the a-SiO₂/a-HfO₂ heterostructure with a ternary oxide interlayer of 50 cation% Te and 50 cation% Ce was studied in ML-DFT-r2SCAN (remark: a learned potential made the glass; this method failed a lab check; the HfO2 is largely crystalline), where its threshold voltage shift ΔVth equals -0.630 V.
Sn and Ga on each other's sites in YGaSn [P63/mmc] (charge: 0) was studied in ML-DFT-r2SCAN, where its antisite pair formation energy (nearby sites) equals 0.68 eV.
BaLaGaO₄ (barium lanthanum gallium oxide) [Cmcm, No. 63] was studied in ML-DFT-r2SCAN, where its electron effective mass equals 0.61 mₑ.
The (010) surface plane of K₂InGaS₄ (potassium indium gallium sulfide) [C2/c, No. 15] (from the bulk band edges) was studied in ML-DFT-HSE06, where its E_vac − E_VBM equals 5.34 eV.
Within ML-DFT-r2SCAN, LiBeAs (lithium beryllium arsenide) [P6₃/mmc, No. 194] (absolute temperature 300 K) is found to have an isotopically pure lattice thermal conductivity of 11.6 W/mK.
Within ML-DFT-r2SCAN, KLa₂BiO₆ (potassium lanthanum bismuth oxide) [P2₁/c, No. 14] is found to have an E_form of -2.48 eV per atom.
Rb₂KScH₆ (rubidium potassium scandium hydride) [Fm-3m, No. 225] was studied in ML-DFT-r2SCAN, where its electron effective mass equals 0.93 mₑ.
MgZn2In2 [I4/mmm] was studied in ML-DFT-r2SCAN, where its shear modulus equals 16.8 GPa.